Approximate values from a learned model for possibly hypothetical materials.

When the point defect C_S in S2Si [P21/c] is calculated with ML-HSE06 (remark: further charges may be stable), the transition level above valence band (+1/0) is 1.09 eV.
When Sr on Bi's site in Ca2BiVO6 [Cmc21] is calculated with ML-HSE06 (remark: further charges may be stable), the transition level above valence band (+1/0) is 0.50 eV.
We ran ML-DD-RSH-CAM on the point defect N_Si in Ca2Si [Pnma] (remark: further charges may be stable) and found that its transition level above valence band (+1/0) is 0.43 eV.
When the point defect Te_i in N4Si3 [P63/m] is calculated with ML-HSE06 (remark: further charges may be stable), the transition level above valence band (+1/0) is 2.26 eV.
When the point defect Ni_Cu in BiCu2LaO2Se2 [P4mm] is calculated with ML-HSE06 (remark: further charges may be stable), the transition level above valence band (+1/0) is 0.66 eV.
We ran ML-r²SCAN+rVV10 with HSE06 band edges on the point defect N_Se in ordered Li4B3Se7.5S0.5 [C2/c] (remark: further charges may be stable) and found that its transition level above valence band (+1/0) is 0.26 eV.
When F on Te's site in CsNaTe [P4/nmm] is calculated with ML-r²SCAN+rVV10 with HSE06 band edges (remark: further charges may be stable), the transition level above valence band (+1/0) is 2.18 eV.
When the point defect Mg_i in Mg2O4Sn [Cmce] is calculated with ML-HSE06 (remark: further charges may be stable), the transition level above valence band (+1/0) is 4.29 eV.
When the point defect V_B in B5N3O3 [Pmmn] is calculated with ML-r²SCAN with HSE06 band edges (remark: further charges may be stable), the transition level above valence band (+1/0) is 0.98 eV.
When interstitial O in NaGdO2 [C2/c] is calculated with ML-r²SCAN with HSE06 band edges (remark: further charges may be stable), the transition level above valence band (+1/0) is 0.65 eV.
We ran ML-HSE06 on the point defect Sn_Se in ordered In3AsSe2.5S0.5 [Cm] (remark: further charges may be stable) and found that its transition level above valence band (+1/0) is 0.73 eV.
When the point defect Nb_Sn in O2Sn [P42/mnm] is calculated with ML-r²SCAN with HSE06 band edges (remark: further charges may be stable), the transition level above valence band (+1/0) is 2.71 eV.